Approximate values from a learned model for possibly hypothetical materials (not first-principles results)

compound  space group  functional  result
W2Mn3Co  R-3m  ML-DFT (r2SCAN)  shear modulus 138 GPa
Fe4Si2Te5As3Pd6  P1  ML-DFT (r2SCAN)  bulk modulus 84 GPa